ML estimates for materials that may not exist:

We ran ML-DFT (r2SCAN) on Ca3ZrTaFe2N7 in C2 and found that its bulk modulus is 145 GPa.
When trigonal AlInS₂ in No. 156 is calculated with ML-hybrid DFT (HSE06), the predicted band gap is 1.60 eV.
When the (001) face of orthorhombic Mg₂OS in No. 59 (from the bulk band edges) is calculated with ML-DFT (r2SCAN), the ionization potential is 5.49 eV.
When a neutral vacancy on the Y sublattice in tetragonal B₂Pt₅TiY₂ in No. 127 (yttrium chemical potential at its upper limit) is calculated with ML-DFT (r2SCAN), the defect formation energy is 2.88 eV.
When Y3Au2 on Si(111) is calculated with ML-DFT (r2SCAN), the interface energy is -0.26 J/m².
We ran ML-DFT (r2SCAN) on amorphous Si88Sc12 oxide (remark: a learned potential made the glass) and found that its formation energy is -2.99 eV/atom.
When monoclinic F₂INa₃ in No. 12 is calculated with ML-hybrid DFT (HSE06), the predicted band gap is 4.69 eV.
When monoclinic Ca₇LaPt₂ in No. 5 is calculated with ML-DFT (r2SCAN), the shear modulus is 12.2 GPa.
When Zr3Tl2N4 in C2/m is calculated with ML-DFT (r2SCAN), the predicted band gap is 0.00 eV.
We ran ML-hybrid DFT (HSE06) on orthorhombic AsRb₃S₃Te in No. 62 and found that its predicted band gap is 2.70 eV.
We ran ML-r2SCAN+rVV10 with HSE06 band edges on a ZrMo₂(110) (Fd3̄m)/CdSe(100) (F4̄3m) stack (remark: this method failed a lab check) and found that its electron barrier is 0.18 eV.
When a neutral vacancy on the As sublattice in cubic AsGa in No. 216 (arsenic chemical potential at its upper limit) is calculated with ML-r2SCAN+rVV10, the defect formation energy is 3.87 eV.